Estimates for ideal, clean interfaces

{"compound": "bcc potassium (100)/cubic erbium antimonide (100) junction", "method": "ML-predicted r²SCAN+rVV10", "separation work [J m-2]": 0.58}
{"compound": "Fm-3m LaTe(100) on F-43m YPtSb(110)", "method": "ML-predicted r²SCAN+rVV10", "remark": "this method failed a lab check: work of separation", "separation work [J m-2]": 1.51}
{"compound": "P-4m2 AlInAs2(112) [zincblende (110)] on Fd-3m Mg2GeO4(110)", "method": "ML-predicted r²SCAN+rVV10", "separation work [J m-2]": 1.86}
{"compound": "P-4m2 InGaP2(001) [zincblende (100)] on P-43m Cu3TaSe4(100)", "method": "ML-predicted r²SCAN+rVV10", "separation work [J m-2]": 0.87}
{"compound": "P63/mmc Zr(10-10) on I41/a SrMoO4(001)", "method": "ML-predicted r²SCAN+rVV10", "remark": "this method failed a lab check: work of separation", "separation work [J m-2]": 2.83}
{"compound": "anti-Ruddlesden-Popper Ca4P2O (001)/cubic gallium antimonide (100) junction", "method": "ML-predicted r²SCAN+rVV10", "separation work [J m-2]": 0.95}
{"compound": "rhombohedral bismuth (0001)/α-Pt2Si (101) junction", "method": "ML-predicted r²SCAN+rVV10", "separation work [J m-2]": 1.19}
{"compound": "cubic LuMg (100)/orthorhombic V6Si5 (010) junction", "method": "ML-predicted r²SCAN+rVV10", "separation work [J m-2]": 3.46}
{"compound": "hexagonal Ru2B3 (10-11)/hexagonal technetium (10-11) junction", "method": "ML-predicted r²SCAN+rVV10", "separation work [J m-2]": 5.66}
{"compound": "P4/nmm TaMoN(001) on Pnma Ca2Sn(100)", "method": "ML-predicted r²SCAN+rVV10", "remark": "this method failed a lab check: work of separation", "separation work [J m-2]": 0.93}
{"compound": "hexagonal zirconium (0001)/trigonal hafnium disulfide (0001) junction", "method": "ML-predicted r²SCAN+rVV10", "remark": "this method failed a lab check: work of separation", "separation work [J m-2]": 2.02}
{"compound": "orthorhombic Pd3S (001)/hexagonal niobium diboride (0001) junction", "method": "ML-predicted r²SCAN+rVV10", "separation work [J m-2]": 4.2}
{"compound": "hexagonal Ti2GaC (0001)/orthorhombic BaCu2Se2 (100) junction", "method": "ML-predicted r²SCAN+rVV10", "remark": "this method failed a lab check: work of separation", "separation work [J m-2]": 3.37}
{"compound": "orthorhombic ZrPtGe (001)/tetragonal CuAu (110) junction", "method": "ML-predicted r²SCAN+rVV10", "separation work [J m-2]": 3.18}
{"compound": "Pm-3n V3Si(100) on I-42m V3S(100)", "method": "ML-predicted r²SCAN+rVV10", "separation work [J m-2]": 4.87}
{"compound": "cubic hafnium nitride (100)/B2 TbMg (110) junction", "method": "ML-predicted r²SCAN+rVV10", "separation work [J m-2]": 2.02}